compound & space group & theory & absorptive part of the interband relative permittivity at 0.5 eV \\
\hline
cubic CaNiPdIn & F-43m & ML-r²SCAN & 36.4 \\